Surrogate-model predictions

Compound & Method & Remark & Work of separation (WoS) [J m⁻²] \\
\hline
cubic LiCl(100) with a γ-Ni(100) overlayer & estimated r2SCAN+rVV10 & this method failed a lab check: work of separation & 0.6 \\
P63/mmc SrCuAs(10-10) on Pca21 PtGeSe(010) & estimated r2SCAN+rVV10 & - & 1 \\
trigonal SrMg2As2(10-11) with a tetragonal Mo2N(001) overlayer & estimated r2SCAN+rVV10 & this method failed a lab check: work of separation & 1.3 \\
orthorhombic Ni2Si(100) with an orthorhombic PtGe(001) overlayer & estimated r2SCAN+rVV10 & - & 2.8 \\
cubic Si(111) with a cubic CoGa(110) overlayer & estimated r2SCAN+rVV10 & this method failed a lab check: work of separation & 2.6 \\
trigonal Ta2C(0001) with an orthorhombic V2B3(010) overlayer & estimated r2SCAN+rVV10 & - & 5.1 \\
cubic ZrO2(111) with a tetragonal WB(001) overlayer & estimated r2SCAN+rVV10 & this method failed a lab check: work of separation & 1.3 \\
orthorhombic CaH2(001) with an orthorhombic Pd2B(101) overlayer & estimated r2SCAN+rVV10 & this method failed a lab check: work of separation & 1.4 \\
P63/mcm Ti5Si3(0001) on P63/mmc BN(0001) & estimated r2SCAN+rVV10 & this method failed a lab check: work of separation & 0.8 \\
tetragonal Pb2ZrTiO6(110) [perovskite (100)] with a half-Heusler NbFeSb(100) overlayer & estimated r2SCAN+rVV10 & - & 1.8 \\
tetragonal HgCdTe2(100) [zincblende (110)] with an orthorhombic Ca2SnO4(101) overlayer & estimated r2SCAN+rVV10 & - & 0.6 \\
P-421m AgYTe2(001) on Fm-3m TbN(100) & estimated r2SCAN+rVV10 & - & 0.7 \\